Rough figures, taken from calculations and perturbed at random

Q: What does approximate HSE06 give for Si on Hf's site next to interstitial O in monoclinic HfO2?
A: The energy released by the reaction Si_Hf(0) + O_i(+1) → Si_Hf–O_i(+1) is 1.48 eV.